Q: What does ML-r2SCAN+rVV10 with HSE06 band edges give for the point defect Pd_As in Sn2Ca5As6 (Pbam) (remark: further charges may be stable)?
A: The acceptor level (0/-) above E_v is 0.36 eV.

Task: estimate the ML-HSE06 result for the point defect Nb_Si in BeSiAsP (I212121) (remark: further charges may be stable).
Answer: acceptor level (0/-) above E_v 1.28 eV

Q: What does ML-HSE06 give for N on O's site in Ag2CdO4 (I41/a) (remark: further charges may be stable)?
A: The acceptor level (0/-) above E_v is 2.08 eV.

Q: What does ML-r2SCAN with HSE06 band edges give for the point defect Ge_Te in GeTe2Se6 (P21/c) (remark: further charges may be stable)?
A: The acceptor level (0/-) above E_v is 1.03 eV.

Q: What does ML-r2SCAN+rVV10 with HSE06 band edges give for P on K's site in K2Ag2TiTe4 (C222) (remark: further charges may be stable)?
A: The acceptor level (0/-) above E_v is 1.17 eV.

Task: estimate the ML-DD-RSH-CAM result for the point defect V_P in Fe15TiP64 (C2) (remark: further charges may be stable).
Answer: acceptor level (0/-) above E_v 0.89 eV

Task: estimate the ML-HSE06 result for the point defect C_O in silicon oxide phosphate (R-3) (remark: further charges may be stable).
Answer: acceptor level (0/-) above E_v 4.48 eV

Q: What does ML-r2SCAN with HSE06 band edges give for the point defect V_Te in ScCoTe (F-43m) (remark: further charges may be stable)?
A: The acceptor level (0/-) above E_v is 0.69 eV.